1. ScNi$_2$/β-Ga$_2$O$_3$(100) stack: ML-r2SCAN with HSE06 band edges (remark: this method failed a lab check) electron injection barrier 0.1 eV
2. Y$_5$Si$_3$/3C-SiC(100) stack: ML-r2SCAN with HSE06 band edges (remark: this method failed a lab check) electron injection barrier 0.4 eV
3. zirconium monoarsenide/6H-SiC(000-1) stack: ML-r2SCAN with HSE06 band edges (remark: this method failed a lab check) electron injection barrier 1.1 eV
4. ZrNi$_3$/indium arsenide (110) stack: ML-r2SCAN with HSE06 band edges (remark: this method failed a lab check) electron injection barrier -0.5 eV
5. ScCo/aluminum phosphide (001) stack: ML-r2SCAN with HSE06 band edges (remark: this method failed a lab check) electron injection barrier 0.3 eV
6. titanium hydride/AlGaN$_2$(0001) stack: ML-r2SCAN with HSE06 band edges (remark: this method failed a lab check) electron injection barrier 1.5 eV
7. BaGe on Si(111), with segregated Mo: ML-r2SCAN with HSE06 band edges (remark: this method failed a lab check) electron injection barrier 0.6 eV
8. Zr$_2$Pd/6H-SiC(000-1) stack: ML-r2SCAN with HSE06 band edges (remark: this method failed a lab check) electron injection barrier 1.0 eV
9. W2B on GaAs(001): ML-r2SCAN with HSE06 band edges (remark: this method failed a lab check) electron injection barrier 0.6 eV
10. ZrCu$_5$/indium phosphide (110) stack: ML-r2SCAN with HSE06 band edges (remark: this method failed a lab check) electron injection barrier 0.2 eV
11. RuSb/H-terminated diamond(110) stack: ML-r2SCAN with HSE06 band edges (remark: this method failed a lab check) electron injection barrier 4.9 eV
12. Pd$_5$In$_3$/gallium arsenide (100) stack: ML-r2SCAN with HSE06 band edges (remark: this method failed a lab check) electron injection barrier 0.7 eV
13. VNi$_2$/β-Ga$_2$O$_3$(100) stack: ML-r2SCAN with HSE06 band edges (remark: this method failed a lab check) electron injection barrier 0.3 eV
14. VPt3 on GaN(000-1): ML-r2SCAN with HSE06 band edges (remark: this method failed a lab check) electron injection barrier 1.3 eV
15. Pd2As on β-Ga2O3(001): ML-r2SCAN with HSE06 band edges (remark: this method failed a lab check) electron injection barrier 1.3 eV
16. CoGa/β-Ga$_2$O$_3$(-201) stack: ML-r2SCAN with HSE06 band edges (remark: this method failed a lab check) electron injection barrier 0.4 eV
17. YGe on GaN(000-1): ML-r2SCAN with HSE06 band edges (remark: this method failed a lab check) electron injection barrier 0.7 eV
18. IrGa on AlGaN2(10-10): ML-r2SCAN with HSE06 band edges (remark: this method failed a lab check) electron injection barrier 1.9 eV
19. Y3Ge5 on diamond(001): ML-r2SCAN with HSE06 band edges (remark: this method failed a lab check) electron injection barrier 4.4 eV
20. VPd$_3$/gallium antimonide (100) stack: ML-r2SCAN with HSE06 band edges (remark: this method failed a lab check) electron injection barrier 0.4 eV
21. Zr$_5$Si$_3$/4H-SiC(0001) stack: ML-r2SCAN with HSE06 band edges (remark: this method failed a lab check) electron injection barrier 1.0 eV
22. Er5Si3 on Si(001), with segregated Sc: ML-r2SCAN with HSE06 band edges (remark: this method failed a lab check; 4f levels left out) electron injection barrier 0.2 eV
23. AuGa/silicon(111) stack: ML-r2SCAN with HSE06 band edges (remark: this method failed a lab check) electron injection barrier 0.7 eV
24. platinum monobismuthide/aluminum nitride (000-1) stack: ML-r2SCAN with HSE06 band edges (remark: this method failed a lab check) electron injection barrier 3.7 eV
25. V$_3$Rh/indium phosphide (100) stack: ML-r2SCAN with HSE06 band edges (remark: this method failed a lab check) electron injection barrier 0.4 eV
26. ditungsten boride/silicon(100) stack, with C segregation: ML-r2SCAN with HSE06 band edges (remark: this method failed a lab check) electron injection barrier 0.5 eV
27. YSn$_3$/InGaAs$_2$(001) stack: ML-r2SCAN with HSE06 band edges (remark: this method failed a lab check) electron injection barrier -0.4 eV
28. Hf$_2$Ga$_3$/germanium(111) stack: ML-r2SCAN with HSE06 band edges (remark: this method failed a lab check) electron injection barrier 0.5 eV
29. RhSn$_2$/silicon(100) stack, with Sc segregation: ML-r2SCAN with HSE06 band edges (remark: this method failed a lab check) electron injection barrier 0.5 eV
30. calcium monosilicide/β-Ga$_2$O$_3$(100) stack: ML-r2SCAN with HSE06 band edges (remark: this method failed a lab check) electron injection barrier -0.1 eV
31. YRh on GaN(10-10): ML-r2SCAN with HSE06 band edges (remark: this method failed a lab check) electron injection barrier 0.8 eV
32. LaNi3 on SiGe(110): ML-r2SCAN with HSE06 band edges (remark: this method failed a lab check) electron injection barrier 0.7 eV